These calculated values have been blurred a little, so none is exact

## h-BN, N-on-B substitution immediately neighbouring substitutional N on the B site
approximate HSE06 results
transition level below conduction band (+1/0): 3.57 eV

## α-quartz SiO2, vacant O site beside P in place of one Si atom
approximate HSE06 results
0/-1 thermodynamic level below the CBM: 1.46 eV

## rutile SnO2, single O vacancy and the N-on-O substitution side by side
approximate HSE06 results
remark: at or just beyond a band edge in HSE06
+1/-1 level below the conduction band minimum: -0.27 eV